formula; symmetry; system; functional; remark; result
silicon barium oxynitride glass (Ba/(Si+Ba) = 0.19, N/(N+O) = 0.5); -; -; ML-r²SCAN+rVV10; a learned potential made the glass; elastic modulus (E) 105 GPa
AcIr3Ge2 (11-21); P6/mmm, No. 191; -; ML-r2SCAN; -; Ead of S using r²SCAN -2.21 eV
MgCd3Te4; Amm2; Li on Cd's site, in the growth that favours it most; ML-r²SCAN+rVV10 with HSE06 band edges; further charges may be stable; formation energy ΔEf with the Fermi level at the center of the bandgap 0.21 eV
ZnGaAsS; R3m; Nd on Zn's site; ML-HSE06; "further charges may be stable; 4f levels left out"; transition level ε(0/−) measured from the VBM 1.98 eV
Sr3CaYbB2Rh3; P63/mmc, No. 194; -; ML-PBEsol; -; electron-phonon resistivity at 300 K 29.0 uOhm cm
amorphous Si0.7Y0.3O1.85/Si; -; -; ML-r²SCAN with hybrid band edges; "a learned potential made the glass; this method failed a lab check"; ΔEc (Si0.7Y0.3O1.85 relative to Si) 2.38 eV
BaxSr1−xHfO3 (x = 0.5)/BaSnxGe1−xO3 (x = 0.5) heterojunction on KTaO3(001); -; -; an ML model of a dielectric-dependent hybrid + SOC; this method failed a lab check; conduction band lineup (BaSn0.5Ge0.5O3 measured from Ba0.5Sr0.5HfO3) -3.66 eV
Gd2Mo3O12; Pbcn; interstitial O; ML-r²SCAN with HSE06 band edges; further charges may be stable; transition level ε(+/0) measured from the VBM 1.22 eV
InSnZnOx glass (In:Sn:Zn = 90:8:2); -; -; ML-r2SCAN; a learned potential made the glass; DC dielectric constant 16.0
silicon magnesium scandium oxynitride glass (Mg/(Si+Mg+Sc) = 0.12, Sc/(Si+Mg+Sc) = 0.08, N/(N+O) = 0.21); -; -; an ML model of a learned potential; -; density (d) 2.59 g/cc
I13H9GaCl3N; P-1, No. 2; -; ML-HSE06; -; estimated band gap 1.23 eV
K2Li12Te7; P-3, No. 147; -; ML-r2SCAN; -; electron effective mass m* 0.58 mₑ
ZrMoSn (411); I4/mmm, No. 139; -; ML-r2SCAN; -; Ead of H using r²SCAN -1.10 eV
C16H28N2O5S; P1; -; ML-r2SCAN; -; r2SCAN-BTE orientationally averaged lattice thermal conductivity at 300 K in the isotopically pure limit 1.26 W/m·K
MgSeO4; F-43m, No. 216; -; ML-r2SCAN; -; estimated band gap 4.42 eV
amorphous Si48Al29Ba12B11 oxynitride with 50% N; -; -; ML-r²SCAN+rVV10; a learned potential made the glass; elastic modulus (E) 119 GPa